Estimates for ideal, clean interfaces

Fd-3m YIr2(110) on Fdd2 Au2O3(010) by estimated r2SCAN+rVV10 (remark: this method failed a lab check: work of separation) → W_sep 3.95 J/m2